Machine-learning estimates, not calculations

Compound	Method	Remark	Result
Nb2AlC(10-10)/terbium(0001) interface	ML-predicted r2SCAN+rVV10	-	work of interfacial separation 2.83 J m⁻²
tungsten(110)–calcium stannate (001) interface	ML-predicted r2SCAN+rVV10	this method failed a lab check: a work of adhesion's change between two substrates	work of separation (WoS) 3.23 J m⁻²
P4/mmm FeNi(001) on P42/mnm IrO2(100)	ML-predicted r2SCAN+rVV10	-	work of interfacial separation 4.47 J m⁻²
trinickel silicide (100)/indium(110) interface	ML-predicted r2SCAN+rVV10	-	work of interfacial separation 3.32 J m⁻²
ruthenium(10-10)/FeNi(100) interface	ML-predicted r2SCAN+rVV10	-	work of interfacial separation 4.83 J m⁻²
Fm-3m Co2FeAl(100) on Pm-3m TiRe(100)	ML-predicted r2SCAN+rVV10	-	work of interfacial separation 4.63 J m⁻²
monoclinic gallium oxide (100)/MgRh2O4(100) interface	ML-predicted r2SCAN+rVV10	-	work of interfacial separation 1.46 J m⁻²
I4/mmm TaNi2(110) on P-3m1 Sm2O2Se(01-11)	ML-predicted r2SCAN+rVV10	this method failed a lab check: work of separation	work of interfacial separation 1.87 J m⁻²
PdGa(110)/potassium telluride (111) interface	ML-predicted r2SCAN+rVV10	this method failed a lab check: work of separation	work of interfacial separation 0.58 J m⁻²
PtTe(0001)/KDyS2(0001) interface	ML-predicted r2SCAN+rVV10	this method failed a lab check: work of separation	work of interfacial separation 0.35 J m⁻²
SrHg(100)/cadmium telluride (100) interface	ML-predicted r2SCAN+rVV10	this method failed a lab check: work of separation	work of interfacial separation 1.28 J m⁻²
HfMo2(110)/titanium diboride (10-11) interface	ML-predicted r2SCAN+rVV10	-	work of interfacial separation 4.49 J m⁻²
P4132 Ta3Al2C(100) on I4/mmm Sr4P2O(001)	ML-predicted r2SCAN+rVV10	this method failed a lab check: work of separation	work of interfacial separation 2.03 J m⁻²
Im-3m Na(111) on P-3m1 Tm2O2S(0001)	ML-predicted r2SCAN+rVV10	this method failed a lab check: work of separation	work of interfacial separation 1.06 J m⁻²
hafnium diboride (11-20)/Ag3AsSe3(11-20) interface	ML-predicted r2SCAN+rVV10	this method failed a lab check: work of separation	work of interfacial separation 2 J m⁻²
zirconium disilicide (010)/copper aluminum disulfide (110) interface	ML-predicted r2SCAN+rVV10	this method failed a lab check: work of separation	work of interfacial separation 1.89 J m⁻²